Surrogate-model predictions

ML-predicted r²SCAN+rVV10 gives I4/mcm Ta2Si(101) on Pna21 BiInO3(010) (remark: this method failed a lab check: work of separation) a work per unit area to separate the interface into two free surfaces of 2.76 J/m2. ML-predicted r²SCAN+rVV10 predicts that a film of orthorhombic RuGa2 (010) on rhombohedral CsICl2 (01-12) has a work per unit area to separate the interface into two free surfaces of 1.19 J/m2. ML-predicted r²SCAN+rVV10 predicts that Fm-3m Ag(111) on P-421c Pd4Se(110) has a work per unit area to separate the interface into two free surfaces of 2.66 J/m2. ML-predicted r²SCAN+rVV10 predicts that a film of CrB-type TaB (111) on tetragonal Hf3Te2 (001) has a work per unit area to separate the interface into two free surfaces of 1.06 J/m2. ML-predicted r²SCAN+rVV10 gives a film of rhombohedral Ni3S2 (10-11) on cubic CsCl (110) (remark: this method failed a lab check: work of separation) a work per unit area to separate the interface into two free surfaces of 0.45 J/m2. ML-predicted r²SCAN+rVV10 gives a film of hexagonal TaB2 (0001) on orthorhombic Cs2S3 (010) (remark: this method failed a lab check: work of separation) a work per unit area to separate the interface into two free surfaces of 0.54 J/m2. ML-predicted r²SCAN+rVV10 predicts that Ce(001) on TaSi2(0001) (C40 structure) (remark: this method has passed no lab check, and failed one on pairs that react) has a reversible work per unit area to separate the interface into two free surfaces of 3.05 J/m2. ML-predicted r²SCAN+rVV10 gives Fm-3m Rh2P(100) on P4/n SrBr2(001) (remark: this method failed a lab check: work of separation) a work per unit area to separate the interface into two free surfaces of 0.94 J/m2.